These calculated values have been blurred a little, so none is exact

crystal, space group, system, method, remark, result
diamond-cubic Ge, Fd-3m, substitutional Si on the Ge site in the first coordination shell of one As atom in place of a host Ge atom, approximate HSE06, -, binding energy (positive if they attract) (As_Ge(+1) + Si_Ge(0) → As_Ge–Si_Ge(+1)) 0.29 eV
rutile GeO2, P42/mnm, Si_Ge substitution paired with a vacant Ge site, approximate HSE06, Si_Ge–v_Ge can rearrange into a lower defect; v_Ge can rearrange into a lower defect, binding energy (positive if they attract) (Si_Ge(0) + v_Ge(-2) → Si_Ge–v_Ge(-2)) 0 eV
α-Al2O3, -, C_O-Ge_Al pair, approximate HSE06, -, 0/-1 thermodynamic level (from VBM) 4.06 eV
monoclinic HfO2, -, complex of substitutional Nb on the Hf sublattice and interstitial N, approximate HSE06, Nb_Hf–N_i can rearrange into a lower defect; N_i can rearrange into a lower defect, binding energy (positive if they attract) (Nb_Hf(+1) + N_i(+1) → Nb_Hf–N_i(+2)) 0.15 eV
α-quartz SiO2, -, vacancy of Si next to interstitial H, approximate HSE06, -, ε(+1/0) − E_V 2.21 eV
hexagonal La2O3, P-3m1, Y_La-H_i complex, approximate HSE06, -, binding energy (positive if they attract) (between neutral defects) 0.33 eV
4H-SiC, -, Cl in place of one C atom paired with N replacing a C atom, approximate HSE06, -, binding energy (positive if they attract) (Cl_C(-1) + N_C(+1) + e⁻ → Cl_C–N_C(-1)) 0.39 eV
bixbyite In2O3, -, nearest-neighbor pair of a Mo atom occupying an In site and a Ga_In substitution, approximate HSE06, -, thermodynamic charge transition level (+3/+2) from the valence band 1.4 eV
wurtzite GaN, -, nearest-neighbor pair of a vacant nitrogen site and a vacancy on the gallium site, approximate HSE06, a lower state of v_Ga–v_N(+2) may be missing, pair binding energy (v_Ga(+1) + v_N(+1) → v_Ga–v_N(+2)) 2.36 eV
hafnon (HfSiO4), -, V_Hf vacancy next to an oxygen vacancy, approximate HSE06, v_Hf(-4) may not be converged, reaction energy gain for v_Hf(-4) + v_O(+2) → v_Hf–v_O(-2) 3.89 eV
ZnO, -, "Mg_Zn bound to a nearest-neighbour Zn vacancy with charge -2, wurtzite", approximate HSE06, -, activation energy for migration (within the (0 0 1) plane) 1.4 eV
zinc-blende GaAs, -, Ga in place of one As atom paired with Te at an As site, approximate HSE06, -, transition level for 0/-1 relative to the VBM 0.58 eV
BN, P63/mmc, "interstitial Ca atoms [+2], hexagonal", approximate HSE06, -, migration enthalpy (within the (0 0 1) plane) 0.43 eV
ZnTe, F-43m, "Zr_int carrying total charge +1, zinc-blende, unpaired electrons: 3", approximate r2SCAN, "The search reached its limit of time before it had tried every likely hop, so a lower path is likelier than usual; If the spin changes on the way, to 1 unpaired electrons, the barrier in r2SCAN could be as low as 1.38 eV", migration energy (in all three dimensions) 1.84 eV
wurtzite AlN, P63mc, single Ca atom replacing Al in the first coordination shell of an empty Al lattice site, approximate HSE06, Ca_Al–v_Al(-4) may not be converged; Ca_Al–v_Al can rearrange into a lower defect; v_Al can rearrange into a lower defect, pair binding energy for a Fermi level at the conduction band's bottom -0.86 eV
HfZrO4, Pc, "N occupying one O site next to Y on the Hf sublattice, an ordered alloy", approximate HSE06, -, binding energy of the pair in charge state +2 0.57 eV